At the ML-r²SCAN level, Pd17Sn2 in No. 166 shows a magnetic moment of 0.006 μB per atom. At the ML-HSE level, antisite zinc on the arsenic sublattice (ZnAs) in BaZn2As2 in No. 148 (remark: further charges may be stable) shows a transition level below conduction band (0/-1) of 0.33 eV. At the ML-r²SCAN level, Ni3CrSe2O2 in Cmm2 shows a universal anisotropy index of 1.19. According to ML-r²SCAN, LiLuGe in No. 147 has a bulk over shear modulus of 1.211. At the ML-r2SCAN+rVV10 level, Ta13W6Pb in P4/mmm shows a Young's modulus of 176 GPa. According to ML-r2SCAN+rVV10, Hf(0001) on TiAl-ended Ti3AlC(001) (antiperovskite structure) (remark: this method failed a lab check) has a contact angle of 59 degrees. At the ML-r2SCAN+rVV10 shifted to the HSE06 gap level, NaPbYO3 in P21/m shows a birefringence at 589 nm of 0.135. According to ML-r²SCAN, ordered Mg1.5Zn0.5Pt in No. 65 has a cohesive energy of 3.62 eV/atom. At the ML-r2SCAN with HSE06 band edges level, a cadmium vacancy (VCd) in Ag2CdSiTe2S2 in No. 5 (growth conditions most conducive to defect formation) (remark: further charges may be stable) shows a formation energy with Fermi level at valence band top (charge 0) of 1.50 eV. At the ML-r2SCAN+U+rVV10 level, Mn3Ge2O9 in No. 8 shows a volume of 10.5 Å³ per atom. At the ML-r²SCAN level, Sr2RuRhGe2 in No. 115 shows a lowest plasmon of 12.7 eV. At the ML-r2SCAN+rVV10 level, CsLaB2N2 in No. 187 shows a volume of 19.7 Å³ per atom. According to ML-r²SCAN, RhPdZn4 in No. 12 has an elastic constant (C13) of 109 GPa. According to ML-r2SCAN shifted to the HSE06 gap, Li6Ru2O7 in No. 2 has a birefringence at 589 nm of 1.41. According to ML-r²SCAN, Pt6BiSn in Amm2 has a lowest plasma frequency of 3.23 eV. At the ML-r2SCAN with spin–orbit coupling level, AgMgBeAlTe4 in P3m1 shows a valence spin splitting of 0.14 meV.